| Compound | Symmetry | System | Method | Result |
|---|---|---|---|---|
| ScCl$_{3}$ (scandium chloride) | P$\bar{3}$1m | - | ML-optB86b-vdW | estimated bandgap 3.4 eV |
| BaO$_{2}$ (barium peroxide) | P6$_{3}$/mmc | (10$\bar{1}$2) facet | ML-r²SCAN | surface energy 0.4 J/m^2 |